Output of a DFT surrogate for materials that may not exist (not calculations):

Compound & Symmetry & Theory & Remark & Result \\
\hline
amorphous Co65Al35 oxynitride with 10% N & - & ML-r2SCAN+rVV10 & a learned potential made the glass & E$_{form}$ -2.13 eV per atom \\
CaAgGa$_{2}$Hf$_{2}$ & P-3m1, trigonal & ML-r²SCAN & - & estimated E$_{gap}$ 0.00 eV \\